A fitted model's guesses.

RbAgO (P6_3/mmc) / ML-DFT-r2SCAN / electronic part of the relative permittivity at the r²SCAN level: 4.25
amorphous In63Zn21Al16 oxide / ML-DFT-r2SCAN (remark: a learned potential made the glass) / static relative permittivity ε_r: 14.4
Tm4SiHC6N13 (P21) / ML-HSE06 with spin-orbit coupling where it matters / CBM effective mass: 1.92 m_e
HfZr6Ga3As2Se2N4 (P3) / ML-DFT-r2SCAN / bulk modulus: 100 GPa
RbInCr2O8 (Pnna) / ML-DFT-r2SCAN / effective mass of a hole (m*_h): 5.2 m_e
InSb0.375As0.625/In0.0625Al0.6875Ga0.25Sb heterojunction, pseudomorphic on AlAs0.125Sb0.875(001) / ML-HSE06 with spin–orbit coupling (remark: this method failed a lab check) / CBO (In0.0625Al0.6875Ga0.25Sb relative to InAs0.625Sb0.375): 1.23 eV
Sr8Rh3F (R-3m) / ML-r²SCAN+rVV10 / estimated energy gap: 0.00 eV
iron (110) (Im-3m)/thorium disulfide (001) (Pnma) stack, lattice match 2 / ML-r²SCAN+rVV10 with HSE06 band edges (remark: this method failed a lab check) / φ_Bn: -0.04 eV